Compound & Symmetry & Case & Method & CBM depth below vacuum [eV] \\
\hline
MoZn2KCl6(111) slab & Fm-3m & from the bulk band edges & ML-r²SCAN+U & 3.02 \\
TiSr2O4(010) slab & Fddd & from the bulk band edges & ML-HSE06 & 1.68 \\
Zn2Sb2O7 & P-1 & (01-1) surface, from the bulk band edges & ML-HSE06 & 5.54 \\
Ag3Sb2AlSe6(110) slab & I-4 & from the bulk band edges & ML-r2SCAN & 4.39 \\